Approximate values from a learned model for materials that may not exist.

ML-r2SCAN+rVV10 run on RuAl(110)–niobium monoxide-structured NbO(110) interface (remark: this method failed a lab check) finished: work of separation = 3.35 J/m^2